Rough figures, taken from calculations and perturbed at random.

The table lists the approximate r²SCAN E_rel (lowest found at r = 5.02 Å, q = -3, zero at the nearest pair) for F on O's site next to a vacancy of Zr in monoclinic ZrO2 (P21/c) (remark: F_O–v_Zr can rearrange into a lower defect) as about 0.69 eV.
The approximate r²SCAN E_rel (lowest found at r = 4.34 Å, q = +3, zero at the nearest pair) for a V_O-F_O pair in cubic scandium(III) oxide is 0.07 eV.
As for a V_Ga-Zn_Ga pair in zinc-blende gallium(III) phosphide (F-43m) (remark: Zn_Ga–v_Ga can rearrange into a lower defect), the E_rel (lowest found at r = 5.45 Å, q = -4, zero at the nearest pair) with approximate r²SCAN comes out at -0.4 eV.
According to approximate r²SCAN, the E_rel (lowest found at r = 5.91 Å, q = 0, zero at the nearest pair) for a N_P-N_P pair in zinc-blende indium(III) phosphide (F-43m) equals -0.01 eV.
Evaluating the E_rel (lowest found at r = 5.06 Å, q = 0, zero at the nearest pair) for Mo on W's site next to a vacancy of S in 2H-WS2 (P63/mmc) with approximate r²SCAN gives 0.10 eV.
